Estimates, from a fitted model

Each compound, then its ML-estimated forbidden gap [eV]
La0.96Fe0.95Cd0.05O3 = 2.19
SrN1.9Br0.1O6 = 4.58
Cs0.6Li2.4Bi2Br9 = 2.68
Cu3PO4 (copper(I) phosphate) = 2.36
SrFeSeO = 1.53
Rb1.77N0.23H0.48TeCl6 = 2.63
Cu(HSeO4)2 = 3.21
Cs(GeO2)2 = 4.79
BiSCl0.4I0.6 = 1.66
Zn0.73Ga0.27O = 3.34
VY(SeS4)2 = 1.35
CrSe3Si = 1.13
Na0.9Li0.1InTe2 = 1.55
Cs3Sb3H2Se6O25 = 4.01
Cs2NaVBr6 = 2.18
Ba0.97Y0.03TiO3 = 3.23
Eu3CoSb5O18 = 3.01
AgBiP1.97Ta0.03S6 = 1.66
TbB66 = 0.86
AgMn(MoO4)2 = 2.14
Tl2CdGeSe4 [I-42m] = 1.43
Lu0.4Eu0.6VO4 [I41/amd] = 3.26
ZnFe8O13 = 2.02
GdCu1.8Mn0.2O4 = 1.18